{"formula": "Pt3PdGa4", "sg": "I4/mmm", "xc": "ML-r2SCAN", "transverse sound speed [km/s]": 1.71}
{"formula": "MoCrHfSi", "sg": "F-43m", "xc": "ML-r2SCAN", "transverse sound speed [km/s]": 3.03}
{"formula": "CsLa4CuSi4Ni3", "sg": "P3m1", "xc": "ML-r2SCAN", "transverse sound speed [km/s]": 2.06}
{"formula": "Ba12MgAu5", "sg": "P31m", "xc": "ML-r2SCAN", "transverse sound speed [km/s]": 1.089}
{"formula": "O2Ir3Ga", "sg": "P3", "xc": "ML-r2SCAN", "transverse sound speed [km/s]": 2.34}
{"formula": "LuNb2C6", "sg": "P6/mmm", "xc": "ML-r2SCAN", "transverse sound speed [km/s]": 4.26}
{"formula": "B2OSeTe", "sg": "C2/m", "xc": "ML-r2SCAN+rVV10", "transverse sound speed [km/s]": 2.13}
{"formula": "OTaSb", "sg": "I4/mmm", "xc": "ML-r2SCAN", "transverse sound speed [km/s]": 1.85}